Calculated results with some random noise added

approximate HSE06 run on Hf0.5Zr0.5O2 in hafnia's polar orthorhombic form, with Hf and Zr in alternate (001) planes, V_O-V_O complex finished: transition level for +2/+1 relative to the VBM = 3.69 eV
approximate HSE06 run on α-Al2O3, La on the Al site next to La replacing an Al atom finished: transition level above valence band (0/-1) = 7.82 eV
approximate HSE06 run on α-quartz SiO2, nearest-neighbour pair of the B_Si substitutional defect and C at a site normally held by Si (remark: the host may rearrange around B_Si–C_Si(+1)) finished: +1/0 level relative to the VBM = 0.62 eV
approximate HSE06 run on m-HfO2, extra, interstitial O atom finished: location of ε(0/-2) above the valence band edge = 2.45 eV